Estimated by a model fitted to DFT

[surrogate r2SCAN+rVV10] HfMo2 (100) deposited on Cr3C2 (001): W_sep = 5.24 J/m²
[surrogate r2SCAN+rVV10] Ta (110) deposited on TaP (103): W_sep = 4.36 J/m²
[surrogate r2SCAN+rVV10] Sr2Nb5O9 (001) deposited on TiPtGe (100) (remark: this method failed a lab check: work of separation): W_sep = 2.03 J/m²
[surrogate r2SCAN+rVV10] Ti5Te4 (100) deposited on Li2CeP2 (0001) (remark: this method failed a lab check: work of separation): W_sep = 0.27 J/m²
[surrogate r2SCAN+rVV10] Pt2Si (112) deposited on hexagonal YSi2 (10-11): W_sep = 2.74 J/m²
[surrogate r2SCAN+rVV10] Ta2Ni (110) deposited on NbO (110): W_sep = 4.15 J/m²
[surrogate r2SCAN+rVV10] Cr2AlC (0001) deposited on SrH2 (100) (remark: this method failed a lab check: work of separation): W_sep = 2.01 J/m²
[surrogate r2SCAN+rVV10] β-Co (111) deposited on Ni2Ge (101): W_sep = 3.71 J/m²
[surrogate r2SCAN+rVV10] Ti3AlC (100) deposited on LaZn (110): W_sep = 2.56 J/m²
[surrogate r2SCAN+rVV10] ThP (100) deposited on MnAs (10-10): W_sep = 1.27 J/m²
[surrogate r2SCAN+rVV10] Rh2S3 (100) deposited on KZnF3 (110): W_sep = 0.63 J/m²
[surrogate r2SCAN+rVV10] hexagonal NbN (10-10) deposited on Al (111): W_sep = 1.98 J/m²
[surrogate r2SCAN+rVV10] Pd4Se (001) deposited on Pd (110): W_sep = 3.43 J/m²
[surrogate r2SCAN+rVV10] HfIr3 (100) deposited on Nb4AlC3 (0001): W_sep = 6.48 J/m²
[surrogate r2SCAN+rVV10] Ni3Sn4 (001) deposited on SrZn2P2 (0001) (remark: this method failed a lab check: work of separation): W_sep = 1.07 J/m²
[surrogate r2SCAN+rVV10] Pnma HfSi(001) on Pnnm Zr2Se(110): W_sep = 3.32 J/m²